All values below are estimates from a machine-learned model of what the named method would give, not calculations or measurements. Some random noise has been added.

Turning to the F_i defect adjacent to the Ba-on-Ge substitution in quartz-type GeO2 (remark: all defects neutral), the surrogate HSE06 binding energy amounts to 1.43 eV.
In surrogate HSE06, the binding energy (separated minus paired, all defects neutral) associated with an added Cr atom on top of the layer as a nearest neighbour of one Cu atom in place of a host Te atom in monolayer MoTe2 is 0.60 eV.
Density functional theory with surrogate HSE06 puts the neutral-pair binding energy for a single Au atom replacing Ga as a nearest neighbour of Nb at an interstitial site in GaAs at 2.55 eV.
For Co on the B sublattice in the first coordination shell of the Pt_B substitutional defect in cubic BN, the surrogate HSE06 pair binding strength (energy by which the neutral pair lies below its separate neutral constituents) is 1.9 eV.
For Br on the As sublattice in the first coordination shell of the Na_i defect in BAs, we find the surrogate HSE06 association energy (energy released on pairing, with all species neutral) to be 1.29 eV.
For Cl substituting for N immediately neighbouring the Ru_i defect in BN (P63/mmc) (remark: all defects neutral), the binding energy at the surrogate HSE06 level of theory is 2.73 eV.
The short answer is that the surrogate HSE06 pairwise binding energy for a pair of adjacent defects in orthorhombic Si2N2O comprising Sc at a site normally held by Si and Ni at an interstitial site (remark: all defects neutral) is 5.19 eV.
Surrogate HSE06 | Mg occupying one Ge site directly beside the Au interstitial in GeO2 (P3121) | neutral complex binding energy | 3.0 eV
At the surrogate HSE06 level, the pair dissociation energy (energy needed to split the neutral pair into isolated neutral defects) for the nearest-neighbour pair of Cl at a site normally held by O and C at a site normally held by O in Ga2O3 (C2/m) is 1.5 eV.
